Surrogate-model predictions for possibly hypothetical materials

- Fm-3m Cu(111) on I-42m Ag2BaGeS4(001): ML-r2SCAN+rVV10 with HSE06 band edges (remark: this method failed a lab check) Ec − EF at the interface 0.7 eV
- I4/mcm CuAl2(110) on I-42d SiO2(001): ML-r2SCAN+rVV10 with HSE06 band edges (remark: this method failed a lab check) Ec − EF at the interface 2.9 eV
- Ba2HfS4 (001) with a HfIr3 (100) overlayer: ML-r2SCAN+rVV10 with HSE06 band edges (remark: this method failed a lab check) Ec − EF at the interface -0.8 eV
- ZnSb (001) with a NbGa3 (112) overlayer: ML-r2SCAN+rVV10 with HSE06 band edges (remark: this method failed a lab check) Ec − EF at the interface 0.5 eV
- Pm-3m Ti3InN(111) on F-43m BAs(110): ML-r2SCAN+rVV10 with HSE06 band edges (remark: this method failed a lab check) Ec − EF at the interface 1.2 eV
- ScAlO3 (110) with a Ni3B (010) overlayer: ML-r2SCAN+rVV10 with HSE06 band edges (remark: this method failed a lab check) Ec − EF at the interface 2.8 eV
- RbLuSe2 (0001) with a Ta5N6 (0001) overlayer: ML-r2SCAN+rVV10 with HSE06 band edges (remark: this method failed a lab check) Ec − EF at the interface 2.5 eV
- Bi2O2Te (112) with an In (101) overlayer, coincidence cell 4: ML-r2SCAN+rVV10 with HSE06 band edges (remark: this method failed a lab check) Ec − EF at the interface -0.5 eV
- RbErS2 (0001) with a Rh (111) overlayer: ML-r2SCAN+rVV10 with HSE06 band edges (remark: this method failed a lab check; 4f levels left out) Ec − EF at the interface 3.0 eV
- OsSb2 (010) with a MgAg (100) overlayer: ML-r2SCAN+rVV10 with HSE06 band edges (remark: this method failed a lab check) Ec − EF at the interface 0.1 eV
- Na2S (111) with a Tm (0001) overlayer: ML-r2SCAN+rVV10 with HSE06 band edges (remark: this method failed a lab check; 4f levels left out) Ec − EF at the interface 0.1 eV
- Ho2WO6 (001) [P2/c] with a HfSi2 (010) overlayer, coincidence cell 3: ML-r2SCAN+rVV10 with HSE06 band edges (remark: this method failed a lab check; 4f levels left out) Ec − EF at the interface 0.7 eV